Tl2Ga2As2P4S15 in Cm was studied in ML-r²SCAN+rVV10, where its valence-band hole effective mass equals 2.58 mₑ.
Within ML-r2SCAN meta-GGA, SrHfN2 in I41/acd is found to have a valence-band hole effective mass of 0.77 mₑ.
Rb2TlBiBr6 in P21/c was studied in ML-r²SCAN+rVV10, where its valence-band hole effective mass equals 0.39 mₑ.
Within ML-r2SCAN meta-GGA, Na8ZnGa10 in P4/nnc is found to have a valence-band hole effective mass of 0.49 mₑ.
Within ML-r2SCAN meta-GGA, RbNdNb2O7 in Pmc21 is found to have a valence-band hole effective mass of 5.0 mₑ.
BaCuOS in Pbca was studied in ML-r2SCAN meta-GGA, where its valence-band hole effective mass equals 2.25 mₑ.
Within ML-r2SCAN meta-GGA, Zn3P2O6 in P21/c is found to have a valence-band hole effective mass of 2.13 mₑ.
Within ML-r2SCAN meta-GGA, Sr2AsCu3O6 in P4/mmm is found to have a valence-band hole effective mass of 1.86 mₑ.
KTlSe in P3m1 was studied in ML-r²SCAN+rVV10, where its valence-band hole effective mass equals 0.92 mₑ.
Within ML-r²SCAN+rVV10, K2Sr3I8 in C2/m is found to have a valence-band hole effective mass of 4.8 mₑ.
Within ML-r2SCAN meta-GGA, Ba2GeAs4SeO16 in C2/m is found to have a valence-band hole effective mass of 3.8 mₑ.
ZnTeO3 (zinc tellurite) in Pbca was studied in ML-r2SCAN meta-GGA, where its valence-band hole effective mass equals 3.3 mₑ.
Ca8Tl2P2S13 in Cmce was studied in ML-r²SCAN+rVV10, where its valence-band hole effective mass equals 1.85 mₑ.
Within ML-r²SCAN+U, MnNbSnO6 in Cm is found to have a valence-band hole effective mass of 2.65 mₑ.
Bi2MgF12 in P-1 was studied in ML-r²SCAN+rVV10, where its valence-band hole effective mass equals 21.6 mₑ.
La3Mg2Sb3O14 in R-3m was studied in ML-r2SCAN meta-GGA, where its valence-band hole effective mass equals 2.63 mₑ.
Sr2N2I in C2/c was studied in ML-r2SCAN meta-GGA, where its valence-band hole effective mass equals 4.0 mₑ.
CsNaCdP2O7 in Pmc21 was studied in ML-r2SCAN meta-GGA, where its valence-band hole effective mass equals 6.1 mₑ.
YScO2(O2) in P2/c was studied in ML-r2SCAN meta-GGA, where its valence-band hole effective mass equals 2.19 mₑ.
Within ML-r2SCAN meta-GGA, Zr3N4 (zirconium(IV) nitride) in I-43d is found to have a valence-band hole effective mass of 0.61 mₑ.
Within ML-r2SCAN meta-GGA, RbF·H2O in Pmma is found to have a valence-band hole effective mass of 9.8 mₑ.
Ca4OBr6 in P63mc was studied in ML-r2SCAN meta-GGA, where its valence-band hole effective mass equals 4.5 mₑ.
BaAs in C2/m was studied in ML-r²SCAN+rVV10, where its valence-band hole effective mass equals 0.67 mₑ.
Bi3AuSO9 in P2/m was studied in ML-r2SCAN meta-GGA, where its valence-band hole effective mass equals 2.14 mₑ.